Estimates, from a fitted model

Table. ML-estimated thermal conductivity [W/(cm K)].
TbSc₀.₉Fe₀.₁O₃ = 0.0293
YbV₈Co₂ = 0.121
Al₀.₉₈Au₀.₀₂Cl₃ = 0.0192
ZnHf₂O₅ = 0.050
TaH₅ = 0.187
CdGeN₂ = 0.210
Li₃As₀.₉Ta₀.₁O₄ (Pmn2₁) = 0.0488
Cs₂TeS₂ = 0.0060
FeNiSn = 0.245
Fe₂MoO₆ (Pbcn) = 0.057
Sr₂MnP₂ (Cmc2₁) = 0.0223
CuSbSeCl₂ = 0.0089
K₈SiS₆ = 0.0102
Sc0.6Yb1.4Si2O7 = 0.0393
Al₀.₆₇In₀.₃₃As = 0.080
Li₂Ta₂PbO₈ = 0.0211